{"formula": "YTa6SiTc4", "sg": "R-3", "case": "(10-11)-oriented surface", "xc": "ML-DFT (PBEsol)", "electron work function [eV]": 3.8}
{"formula": "Al4Fe2Si9Ni9", "sg": "Pnma", "case": "(010) surface", "xc": "ML-r2SCAN meta-GGA", "electron work function [eV]": 4.7}
{"formula": "Co3Zn2Sn2", "sg": "Cmmm", "case": "(221)-oriented surface", "xc": "ML-r2SCAN meta-GGA", "electron work function [eV]": 4.5}
{"formula": "Ca2Au3Ge4", "sg": "Cmc21", "case": "(010)-oriented surface", "xc": "ML-r2SCAN meta-GGA", "electron work function [eV]": 4.3}
{"formula": "LuMgTiH7", "sg": "P-1", "case": "(120)-oriented surface", "xc": "ML-r²SCAN+rVV10", "electron work function [eV]": 3.3}
{"formula": "LiSrAg2", "sg": "P63/mmc", "case": "(11-20)-oriented surface", "xc": "ML-r2SCAN meta-GGA", "electron work function [eV]": 3.0}
{"formula": "Cr3Ge2", "sg": "Cmcm", "case": "(112)-oriented surface", "xc": "ML-RPBE", "electron work function [eV]": 4.3}
{"formula": "ScCa2In", "sg": "I4/mmm", "case": "(112)-oriented surface", "xc": "ML-r²SCAN+rVV10", "electron work function [eV]": 3.3}
{"formula": "Sr4Te3", "sg": "R-3m", "case": "(0001) surface", "xc": "ML-DFT-LDA", "electron work function [eV]": 3.6}
{"formula": "HfZrSb", "sg": "I4/mmm", "case": "(001)-oriented surface", "xc": "ML-r2SCAN meta-GGA", "electron work function [eV]": 3.2}
{"formula": "AcOs3Zn2", "sg": "P6/mmm", "case": "(10-11)-oriented surface", "xc": "ML-r2SCAN meta-GGA", "electron work function [eV]": 3.8}
{"formula": "Zr2Ta3C4", "sg": "C2/m", "case": "(20-3)-oriented surface", "xc": "ML-r2SCAN meta-GGA", "electron work function [eV]": 3.6}
{"formula": "Ag6Zn", "sg": "R-3m", "case": "(11-20) surface", "xc": "ML-r2SCAN meta-GGA", "electron work function [eV]": 4.4}
{"formula": "Ni3In2Ge", "sg": "P6/mmm", "case": "(10-11)-oriented surface", "xc": "ML-r2SCAN meta-GGA", "electron work function [eV]": 4.4}
{"formula": "La4Co14TeIr2Pt6", "sg": "R-3m", "case": "(10-11)-oriented surface", "xc": "ML-r2SCAN meta-GGA", "electron work function [eV]": 3.6}
{"formula": "MnPtZn", "sg": "F-43m", "case": "(100)-oriented surface", "xc": "ML-r2SCAN meta-GGA", "electron work function [eV]": 4.1}